Surrogate-model predictions for possibly hypothetical materials (not simulated directly)

| Crystal | Space group | System | Theory | Remark | Result |
|---|---|---|---|---|---|
| R-3 Zn2SiO4(11-20) on I-42d AgGaSe2(101) | - | - | ML-r2SCAN+rVV10 with HSE06 band edges | - | valence band offset E<sub>v</sub>(Zn<sub>2</sub>SiO<sub>4</sub>) − E<sub>v</sub>(AgGaSe<sub>2</sub>) -2.52 eV |
| Li<sub>3</sub>MgTiAg | Cmme | - | ML-r²SCAN | - | estimated energy gap 0.00 eV |
| amorphous Ge–Se–S (2 at.% Ge, 10 at.% Se and 88 at.% S) | - | - | ML-r2SCAN+rVV10 | a learned potential made the glass | modulus of elasticity 10.6 GPa |
| FrTl<sub>2</sub>F<sub>3</sub> | Pmc2<sub>1</sub> | - | ML-r2SCAN+rVV10 | - | estimated energy gap 3.06 eV |
| La<sub>6</sub>B<sub>6</sub>P<sub>16</sub>S | P-6m2 | - | ML-r²SCAN | - | shear modulus μ 55 GPa |
| (110)-oriented Nb surface | P4<sub>2</sub>/mnm | - | ML-r²SCAN | - | workfunction 4.21 eV |
| Na<sub>5</sub>Ni<sub>9</sub>P<sub>7</sub> | P-6 | - | ML-r²SCAN | - | estimated energy gap 0.00 eV |
| film of Pt<sub>3</sub>Sn(111) on polar orthorhombic hafnia-structured ZrO<sub>2</sub>(210) | - | - | ML-r2SCAN+rVV10 | this method failed a lab check | interfacial work of separation 1.28 J m⁻² |
| amorphous SiAlMgO<sub>x</sub> (Si:Al:Mg = 63:24:13) | - | - | an ML model of a learned potential | - | specific mass 2.39 g/cc |
| InAlP (In content 37.5%)/Si<sub>0.28125</sub>Ge<sub>0.59375</sub>Sn<sub>0.125</sub> heterojunction (substrate: GaAs(001)) | - | - | ML-HSE06 + spin-orbit coupling | this method failed a lab check | valence band offset E<sub>v</sub>(In<sub>0.375</sub>Al<sub>0.625</sub>P) − E<sub>v</sub>(Si<sub>0.28125</sub>Ge<sub>0.59375</sub>Sn<sub>0.125</sub>) -1.37 eV |
| AlSb3N6 | Ia-3 | - | ML-r²SCAN | - | incompressibility 203 GPa |
| R-3m Ba3V2O8(0001) on I4/mcm FeSn2(110) | - | - | ML-r2SCAN+rVV10 | this method failed a lab check | interfacial work of separation 0.59 J m⁻² |
| BeZnGa4S8 | P1 | - | ML-r²SCAN | - | ΔH<sub>f</sub> -0.90 eV atom⁻¹ |
| HgIn<sub>4</sub>Te<sub>2</sub>S | P2/m | - | ML-HSEsol | - | estimated energy gap 0.00 eV |
| amorphous Co–Al–Sc–B (38 at.% Co, 24 at.% Al, 9 at.% Sc and 29 at.% B) | - | - | ML-r²SCAN | a learned potential made the glass | formation energy per atom -0.23 eV atom⁻¹ |
| Y4Sc3S8 | R-3m | - | ML-r²SCAN | - | estimated energy gap 0.00 eV |
| I4/mcm Ni2B(101) on Ibam SiSe2(010) | - | - | ML-r2SCAN+rVV10 with HSE06 band edges | this method failed a lab check | Schottky barrier Φ<sub>n</sub> 0.93 eV |
| In(OH)<sub>2</sub>Cl | Pmn2<sub>1</sub> | - | ML-HSE06+D3 | - | estimated energy gap 4.30 eV |
| amorphous W–Ni (58 at.% W and 42 at.% Ni) | - | - | ML-r²SCAN | a learned potential made the glass | formation energy per atom 0.25 eV atom⁻¹ |
| CdSe<sub>2</sub>O<sub>5</sub> | Pbcn | - | ML-r2SCAN+rVV10 | - | ΔH<sub>f</sub> -1.02 eV atom⁻¹ |
| Bi | R-3m | isolated Sn impurity | ML-r2SCAN+rVV10 | - | enthalpy of solution from the pure element 0.24 eV |
| AsSe | P-3m1 | - | ML-r2SCAN+rVV10 | without LO-TO splitting | ω<sub>max</sub>(Γ) 260 cm⁻¹ |
| single-layer MoS<sub>2</sub> channel with an amorphous In<sub>0.6</sub>Ta<sub>0.4</sub>O<sub>1.9</sub> dielectric | - | - | ML-r2SCAN with hybrid band edges | a learned potential made the glass; this method failed a lab check | electron injection barrier 0.32 eV |
| Lu<sub>3</sub>Bi<sub>5</sub>O<sub>12</sub> | P2<sub>1</sub>2<sub>1</sub>2<sub>1</sub> | absolute temperature 300 K | ML-r2SCAN+U | - | isotopically pure lattice thermal conductivity 1.29 W/(m·K) |